Estimated by a model fitted to DFT

Compound  Method  Remark  Work of separation [J/m²]
orthorhombic NiSi(001) on top of trigonal HfTe$_2$(0001)  ML-estimated r²SCAN+rVV10  -  0.69
orthorhombic TaNi$_3$(010) on top of rhombohedral RbHoSe$_2$(10$\bar{1}$4)  ML-estimated r²SCAN+rVV10  this method failed a lab check: work of separation  1.79
trigonal Sm$_2$O$_2$S(0001) on top of rhombohedral Al$_4$C$_3$(0001)  ML-estimated r²SCAN+rVV10  -  1
cubic Sr$_3$SnO(100) on top of hexagonal Co(0001)  ML-estimated r²SCAN+rVV10  -  1.98
hexagonal LaZn$_5$(0001) on top of rhombohedral KPrTe$_2$(0001)  ML-estimated r²SCAN+rVV10  this method failed a lab check: work of separation  0.49
orthorhombic PtSi(101) on top of hexagonal ScTe(10$\bar{1}$0)  ML-estimated r²SCAN+rVV10  -  1.26
spinel ZnCr$_2$O$_4$(100) on top of defect chalcopyrite ZnIn$_2$Se$_4$(100)  ML-estimated r²SCAN+rVV10  -  0.94
Rh(001) on SiC(110) (zinc blende structure)  ML-estimated r²SCAN+rVV10  this method failed its lab check  4.21
brownmillerite Ca$_2$Al$_2$O$_5$(010) on top of rhombohedral NdAlO$_3$(11$\bar{2}$0)  ML-estimated r²SCAN+rVV10  -  2.74
MoN(10$\bar{1}$0) covered by AgMg(110)  ML-estimated r²SCAN+rVV10  this method has passed no lab check, and failed one on pairs that react  2.02
Hf-ended HfB$_2$(0001) covered by Y(0001)  ML-estimated r²SCAN+rVV10  this method has passed no lab check, and failed one on pairs that react  3.15
tetragonal Pr$_2$O$_2$Te(101) on top of orthorhombic InS(100)  ML-estimated r²SCAN+rVV10  -  0.5
P63/mmc Ru(10-11) on I4/mcm V5Si3(110)  ML-estimated r²SCAN+rVV10  -  5.74
cubic ZrN(100) on top of half-Heusler YNiSb(100)  ML-estimated r²SCAN+rVV10  this method failed a lab check: work of separation  2.06
tetragonal Mn$_3$Ga(001) on top of orthorhombic YSi(010)  ML-estimated r²SCAN+rVV10  -  2.19
tetragonal Ba$_2$CaWO$_6$(110) on top of tetragonal AgLaOS(001)  ML-estimated r²SCAN+rVV10  -  1.36
BaF$_2$(110) covered by Au(111)  ML-estimated r²SCAN+rVV10  this method failed a lab check: a work of adhesion's change between two substrates  0.39
P4/mmm CuAu(110) on Cmcm TiSi2(001)  ML-estimated r²SCAN+rVV10  -  2.63
F-43m GaAs(111)A on P-3m1 CaMg2Bi2(0001)  ML-estimated r²SCAN+rVV10  -  0.98
face-centered cubic Pt(111) on top of tetragonal Sr$_4$As$_2$O(101)  ML-estimated r²SCAN+rVV10  this method failed a lab check: work of separation  2.2
R-3m PdCoO2(01-15) on P42/mnm SnO2(101)  ML-estimated r²SCAN+rVV10  this method failed a lab check: work of separation  1.79
Fm-3m Au(100) on Fm-3m KCl(110)  ML-estimated r²SCAN+rVV10  this method failed a lab check: work of separation  0.43
F-43m AlSb(110) on P3m1 CuScS2(11-20)  ML-estimated r²SCAN+rVV10  -  0.63
P42/mnm RuO2(110) on P-4m2 InGaSb2(100) [zincblende (110)]  ML-estimated r²SCAN+rVV10  this method failed a lab check: work of separation  1.44